Neural-network predictions for known or invented materials (not calculations)

1. Al [Fm-3m], dilute Ti dopant: ML-DFT (r2SCAN) heat of solution with respect to the pure elemental solute -1.2 eV
2. fcc Cu, dilute Mn dopant: ML-DFT (r2SCAN) heat of solution with respect to the pure elemental solute 0.2 eV
3. Ir [Fm-3m], dilute Ga dopant: ML-DFT (r2SCAN) heat of solution with respect to the pure elemental solute -0.5 eV